Estimated by a model fitted to DFT

- SrTiO3 (I4/mcm), H interstitial in the -1 charge state, tetragonal: estimated r2SCAN long-range migration barrier 0.89 eV
- monoclinic ZrO2, mobile interstitial Ni carrying total charge +3: estimated r2SCAN rate-limiting migration barrier 3.1 eV
- SnO (P4/nmm), migration of interstitial antimony, tetragonal, charge +1: ML-estimated r2SCAN migration enthalpy 0.76 eV
- ZnS (F-43m), diffusing N interstitials in the -3 charge state, zinc-blende: surrogate HSE06 diffusion barrier 1.65 eV
- ZnO (P63mc), interstitial Ru diffusion, wurtzite, charge +1: ML-predicted r2SCAN long-range migration barrier 0.86 eV
- YOF (R-3m), interstitial Be atom in charge state +2, rhombohedral: ML-r2SCAN migration barrier 0.94 eV
- TiO2 (P42/mnm), migration of interstitial molybdenum, rutile, charge +6: ML-predicted HSE06 long-range migration barrier 1.32 eV
- LiTaO3 (R3c), In migration by the interstitial mechanism, rhombohedral, charge +1: ML-estimated HSE06 diffusion barrier 1.21 eV